All results below come from a machine-learned surrogate that estimates what the named method would give; none is a calculation or measurement. Some random noise has been added.

The predicted relaxed separation work (lower of the values for leaving the impurity on the film or on the substrate) for Cr(110) on Pb-ended tetragonal perovskite-type PbTiO3(100) with S impurities at 6.1e14 cm⁻² between them (remark: not checked against measurements), using ML-predicted r2SCAN, is 0.4 J/m2.
For interstitial Ag at the interface of HfSn on Si(001) (remark: an idealized interface), we find the ML-predicted r2SCAN bulk-to-interface transfer energy (dopant energy at the best interface site minus that in the semiconductor) to be about -2.33 eV.
If ML-predicted HSE06 is used for the Cd-on-Ge substitution in the first coordination shell of the Ag_i defect in SiGe, ordered as zinc blende (the real alloy is random), the resulting pair stabilization energy (energy saved by combining two neutral defects into a neutral complex) is 1.9 eV.
Estimated best-site segregation energy (interface minus semiconductor interior) for a substitutional As atom where TaV2 meets Si(110) (remark: an idealized interface) (ML-predicted r2SCAN): -0.65 eV.
This section concerns a monovacancy with four Ga substituted in its first shell in silicon with the Al interstitial attached, whose incremental binding energy (separate cluster and interstitial minus the combined complex, all neutral) in ML-predicted HSE06 is 2.69 eV.
With exchange and correlation described by ML-predicted HSE06, the neutral binding energy (referenced to the two isolated neutral defects, positive if pairing is favoured) for the first-neighbour pair formed by the Mo_i defect and Zn at an interstitial site in BeO (P63mc) is about 0.0 eV.
ML-predicted HSE06 puts the neutral-pair binding energy (positive when the pair is more stable than its separate neutral parts) for a complex of the B-on-Ge substitution and Cr occupying one Ge site at nearest-neighbour separation in germanium at 0.13 eV.
The ML-predicted HSE06 result for the neutral-state binding energy of 4H-SiC with the Au_i defect sitting right next to Mo at an interstitial site is 2.47 eV.
